Predictions of a model fitted to DFT for possibly hypothetical materials (not first-principles results).

Calculations on amorphous 67.1SiO$_{2}$–19.8Ta$_{2}$O$_{5}$–13.2MgO (mol%) with an ML model of a learned potential yield a density of 4.01 g/cm³.

With ML-r²SCAN, we obtain for Ru and Ni on each other's sites in Cu4Ni3Ru3S12 [P-6m2] (charge: 0) an energy to exchange two nearby atoms of 0.21 eV.

With ML-HSE06, we obtain for a vacancy on the In sublattice (V$_\text{In}$) in stannite-type CuZn$_{2}$InSe$_{4}$ (remark: further charges may be stable) a transition level above valence band (0/-1) of 0.48 eV.

With ML-r²SCAN, we obtain for crystalline FeCdN2 on amorphous ZrO2 (remark: a learned potential made the glass; this method failed a lab check) an effective work function of 4.11 eV.

Calculations on RhIn on top of H-terminated diamond(110) with ML-r²SCAN yield an interface energy of 0.10 J/m².

With ML-HSE06, we obtain for Pd on Si's site in Mg2SnSiAs4 [I-4] (remark: further charges may be stable) a transition level above valence band (0/-1) of 0.91 eV.

Calculations on a-SiO$_{2}$/a-HfO$_{2}$ (oxide layer: 75% Ca + 25% Ta) with ML-r²SCAN (remark: a learned potential made the glass; this method failed a lab check; the HfO2 is largely crystalline) yield a threshold shift of -0.703 V.

Calculations on Pa4Rh3Ir [Pmmm] with ML-r²SCAN yield a shear modulus of 35.2 GPa.

Calculations on Sc2IrO5 [P1] with ML-r²SCAN yield a bulk modulus of 188 GPa.

With ML-r²SCAN, we obtain for cubic Mn-Zn-Pd compound Mn$_{2}$ZnPd [Fm$\bar{3}$m, #225] a plasma frequency of 5.13 eV.

With ML-r²SCAN, we obtain for tetragonal CaRh$_{2}$P$_{2}$ (calcium rhodium phosphide) [I4/mmm, #139] a phonon-limited resistivity at 300 K of 45.5 μΩ cm.

Calculations on N on O's site in SmBi3O6 [R3] with ML-r2SCAN with HSE06 band edges (remark: further charges may be stable; 4f levels left out) yield a transition level above valence band (0/-1) of 1.05 eV.

Calculations on the (151) surface of La5Ge6 [Cmmm] with ML-r²SCAN yield a surface energy of 0.76 J/m2.

With ML-r²SCAN, we obtain for Cu3Al on amorphous Al2O3 (remark: a learned potential made the glass; this method failed a lab check) an effective work function of 4.06 eV.

With ML-HSE06+SOC, we obtain for Hg0.6875Zn0.3125Te/MgS0.4375Te0.5625 on CdTe(001) (remark: this method failed a lab check) an electron barrier from the first layer into the second of 1.42 eV.

Calculations on the Bi$_{3}$Se$_{4}$ bilayer with ML-r2SCAN+rVV10 (remark: this method failed a lab check) yield a work of separation of 0.315 J/m².

Calculations on triclinic C$_{6}$H$_{5}$O$_{2}$N [P$\bar{1}$, #2] with ML-r2SCAN+rVV10 yield a bulk modulus of 15.2 GPa.

Calculations on an Al-on-Mg substitution (Al$_\text{Mg}$) in orthorhombic CaMg$_{4}$BeTe$_{2}$S$_{4}$ [Cmc2$_{1}$, #36] with ML-r2SCAN with HSE06 band edges (remark: further charges may be stable) yield a transition level above valence band (+1/0) of 2.94 eV.

Calculations on 1L HfSe$_{2}$/Ir(100) with ML-r2SCAN+rVV10 with HSE06 band edges (remark: this method failed a lab check) yield an electron barrier of 0.46 eV.

With ML-r2SCAN+rVV10 with HSE06 band edges, we obtain for F on Se's site in MoSeS [R3m] (remark: further charges may be stable) a transition level above valence band (+1/0) of 0.60 eV.

Calculations on Hg5Te4S [I4/mmm] with ML-r2SCAN+rVV10 yield a shear modulus of 15.5 GPa.

Calculations on cubic Pr-In-Sn-Pt compound Pr$_{3}$InSn$_{4}$Pt$_{9}$ [Fm$\bar{3}$m, #225] with ML-r²SCAN (remark: 4f levels left out) yield a predicted band gap of 0.00 eV.

Calculations on amorphous Zn$_{0.76}$Ti$_{0.17}$B$_{0.07}$O$_{0.693}$N$_{0.341}$ with ML-r2SCAN+rVV10 (remark: a learned potential made the glass) yield a Young's modulus of 100 GPa.

Calculations on triclinic BaCaV$_{4}$Co$_{2}$O$_{14}$ [P$\bar{1}$, #2] with ML-r2SCAN+U yield a hole mass of 10.4 m_e.

With ML-r2SCAN+rVV10 with HSE06 band edges, we obtain for Cu(111) on wolframite-structured InTaO$_{4}$($\bar{1}$11) an electron barrier of 2.09 eV.

With ML-r²SCAN, we obtain for tetragonal Zr-Mn compound Zr$_{5}$Mn [I4/m, #87] a formation energy of 0.05 eV/atom.

Calculations on the (1 1 $\bar{1}$) monoclinic KRaBP$_{2}$O$_{8}$ surface [Cc, #9] (from the bulk band edges) with ML-HSE06 yield an ionization energy of 7.41 eV.

Calculations on hexagonal Hf$_{4}$SiP [P$\bar{6}$2m, #189] with ML-r²SCAN yield a plasma frequency of 2.89 eV.

With ML-r²SCAN, we obtain for tetragonal Cu-Au-Zn compound CuAu$_{2}$Zn$_{3}$ [P4/mmm, #123] a predicted band gap of 0.00 eV.

Calculations on the Al–Ti exchange defect in hexagonal Ir$_{3}$AlTiS$_{7}$ (iridium aluminum titanium sulfide) [P6$_{3}$, #173] (charge: 0) with ML-r²SCAN yield an energy to exchange two nearby atoms of 0.85 eV.

With ML-r2SCAN+rVV10, we obtain for Lu2SeS2 [Immm] a mean electron effective mass of 0.45 m_e.

With ML-PBEsol, we obtain for orthorhombic Nb-Au compound NbAu [Cmme, #67] a bulk modulus of 187 GPa.